Task: estimate the ML-HSE06 result for Sn₃ZrTh₂O₉(0 1 0) surface (space group Pmm2, orthorhombic) (from the bulk band edges).
Answer: E_vac − E_CBM 2.59 eV

Task: estimate the ML-HSE06 result for Mn₇Zn₂₉SeO₃₅(112̄0) surface (space group P6₃mc, hexagonal) (from the bulk band edges).
Answer: E_vac − E_CBM 3.88 eV